{"compound": "Sr2MgAg2", "space_group": "P4/mbm", "method": "ML-DFT-r2SCAN", "opaque-surface solar absorptance α_sol [%]": 27.2}
{"compound": "LaIrNi", "space_group": "C2/m", "method": "ML-DFT-r2SCAN", "opaque-surface solar absorptance α_sol [%]": 41.5}